Surrogate-model predictions

Formula & Functional & Remark & Work of separation (WoS) [J/m2] \\
\hline
Pm3̄m SrTl (111)/I4₁/amd BaCu₂O₂ (100) interface & ML-r2SCAN+rVV10 & this method failed a lab check: work of separation & 1.2 \\
Cmcm YGe(111) on P-6m2 WN(0001) & ML-r2SCAN+rVV10 & - & 3.78 \\
Fd3̄m LaPt₂ (111)/Fm3̄m Al (111) interface & ML-r2SCAN+rVV10 & - & 2.94 \\
P2₁2₁2₁ ZnO₂H₂ (001)/C2/c ZnSiO₃ (110) interface & ML-r2SCAN+rVV10 & - & 1.24 \\
Fm-3m CdO(100) on P63mc CdS(11-20) & ML-r2SCAN+rVV10 & - & 0.54 \\
Fd3̄m Ge (100)/I4̄2d CuInSe₂ (110) interface & ML-r2SCAN+rVV10 & - & 0.94 \\
P6₃mc CdSe (112̄0)/I4₁/a CaMoO₄ (112) interface & ML-r2SCAN+rVV10 & - & 0.57 \\
P2/c ScNbO4(010) on I4/mmm KAgO(110) & ML-r2SCAN+rVV10 & - & 0.64 \\